Surrogate-model predictions

zinc-blende indium(III) phosphide (F-43m), migration of the aluminum interstitial, +3 charge state by ML-predicted HSE => migration barrier 1.45 eV
CoSi2 (Fm-3m), Mn migration by the vacancy mechanism, fluorite-type, on Si's site, paired with a vacancy of Si by ML-predicted r²SCAN => migration barrier 1.88 eV